Machine-learning estimates, not calculations

| Crystal | Space group | Case | Method | Remark | Result |
|---|---|---|---|---|---|
| zircon-type ZrSiO₄ | - | C(O)-F(O) associate | ML-estimated HSE06 | - | pairing energy (positive means attraction) for Fermi level in the middle of the gap 0.6 eV |
| zinc-blende gallium monoarsenide | - | Lu(Ga)-Crᵢ associate | ML-predicted HSE06 | shallow levels aren't counted | E(2+/+) - E_VBM 0.15 eV |
| monoclinic hafnium dioxide | - | C(Hf)-Ca(Hf) associate | surrogate HSE06 | shallow levels aren't counted | E(2-/4-) - E_VBM 4.68 eV |
| α-quartz SiO2 | P3221 | Mg on Si's site next to interstitial Na | ML-predicted HSE06 | shallow levels aren't counted | E(+/0) - E_VBM 1.46 eV |
| diamond cubic elemental silicon | Fd3̄m | Cᵢ-Clᵢ associate | estimated HSE06 | - | pairing energy (positive means attraction) for (Cᵢ–Clᵢ)[0] formed from Cᵢ[-] + Clᵢ[+] 2.15 eV |
| monoclinic hafnium zirconate | Pc | W(Zr)-V(Zr) associate, an ordered alloy | ML-predicted HSE06 | - | pairing energy (positive means attraction) for neutral defects 4.26 eV |
| fluorite calcium difluoride | - | As(F)-Y(Ca) associate | surrogate HSE06 | shallow levels aren't counted | E(+/0) - E_VBM 4.28 eV |
| alpha-germanium | - | Ag(Ge)-Niᵢ associate | ML-estimated HSE06 | - | pairing energy (positive means attraction) for (Ag(Ge)–Niᵢ)[0] formed from Ag(Ge)[0] + Niᵢ[0] 0.79 eV |
| wurtzite AlN | P63mc | Fe on Al's site next to Hf on Al's site | ML-HSE06 | - | pairing energy (positive means attraction) for (Fe(Al)–Hf(Al))[2-] formed from Fe(Al)[-] + Hf(Al)[-] 0.57 eV |
| zinc-blende ZnTe | - | Fe(Zn)-Sn(Zn) associate | estimated HSE06 | - | pairing energy (positive means attraction) for (Fe(Zn)–Sn(Zn))[0] formed from Fe(Zn)[0] + Sn(Zn)[0] 0.16 eV |
| cubic aluminium arsenide | F4̄3m | Auᵢ diffusion, zinc-blende, q = +1 | surrogate r2SCAN | - | migration barrier 0.44 eV |
| zinc-blende GaP | F-43m | Li on Ga's site next to Si on Ga's site | estimated HSE06 | - | pairing energy (positive means attraction) for (Li(Ga)–Si(Ga))[-] formed from Li(Ga)[2-] + Si(Ga)[+] 0.77 eV |
| cubic boron nitride | F4̄3m | vacancy-mediated cadmium diffusion on the boron sublattice, zinc-blende, q = -4 | ML-estimated r2SCAN | - | migration barrier 3.27 eV |
| tetragonal zirconium oxide | P4₂/nmc | vacancy-mediated gallium diffusion on the zirconium sublattice, tetragonal, q = -5 | estimated HSE06 | - | migration barrier 2.56 eV |
| β-Ga2O3 | C2/m | P on O's site next to Zn on Ga's site | surrogate HSE06 | - | pairing energy (positive means attraction) for (P(O)–Zn(Ga))[0] formed from P(O)[+] + Zn(Ga)[-] 0.6 eV |
| cubic yttrium(III) oxide | - | Cl(O)-Mo(Y) associate | estimated HSE06 | shallow levels aren't counted | E(3+/2+) - E_VBM 2.13 eV |